Formula	Symmetry	Method	Reflectance (633 nm) [%]
Sc2V3Ga4Sn	C2	ML-r2SCAN	52.1
Al6Zn2Ga3Rh4Au9	Immm	ML-r2SCAN	62.1
Pt₂Rh₄Ga₃	Cmce, No. 64	ML-r2SCAN	61.5
BaCa2U3Sn6	P4/nmm	ML-r2SCAN	49.1
TaAl4Cr	P4/mmm	ML-r2SCAN	53.3
CaRh₄Fe₄	P4₂/n, No. 86	ML-r2SCAN	58.9
BaZnGa	C2/m, No. 12	ML-r2SCAN	47.5
Lu₅O₇	C2/m, No. 12	ML-r2SCAN	19.3